compound	space group	system	method	remark	result
Ag(001)/rock salt-structured LiF(001)	-	-	ML-r²SCAN+rVV10	this method failed a lab check	work of separation 0.35 J/m^2
Zr3Pd on HfO2	-	-	ML-DFT-r2SCAN	a learned potential made the glass; this method failed a lab check	Φ_m,eff 3.51 eV
RbCd(CO3)F	P-6m2, hexagonal	-	ML-DFT-HSE06	-	clamped-ion dielectric permittivity ε(∞) 2.46
TiCo2B2C	I4/mmm	-	ML-DFT-PBEsol	-	formation energy from the elements -0.50 eV per atom
Mg8Cr3Ga9O26	R3m, rhombohedral	-	ML-DFT-r2SCAN	-	average lattice thermal conductivity κ_L at 300 K without isotope scattering (Boltzmann transport equation, r2SCAN) 20.4 W/m·K
Lu3AsSe3	I4_132, cubic	Se antisite on the As site	ML-r²SCAN with HSE06 band edges	further charges may be stable	acceptor level (0/1-) above E_v 1.58 eV
KNaAl3Sn2F19	P2/c, monoclinic	-	ML-DFT-r2SCAN	-	electron effective mass 0.87 m0
ZrOs on O-terminated diamond(111)	-	-	ML-r²SCAN with HSE06 band edges	this method failed a lab check	Φ_Bn 4.04 eV
junction between CaxPb1−xSnO3 (x = 0.5) and NaTaO3 on a (001) PrScO3 substrate	-	-	an ML model of a dielectric-dependent hybrid with spin–orbit coupling	this method failed a lab check	valence band lineup (Ca0.5Pb0.5SnO3 measured from NaTaO3) 0.71 eV
KHgP3O9	P2_12_12_1, orthorhombic	-	ML-DFT-r2SCAN	-	estimated band gap 3.63 eV
Mo(110)/B-terminated aluminium diboride-structured HfB2(0001)	-	-	ML-r²SCAN+rVV10	this method failed a lab check	work of separation 6.12 J/m^2
AcLa3Se4O18	Imm2, orthorhombic	-	ML-DFT-HSE06	-	estimated band gap 5.70 eV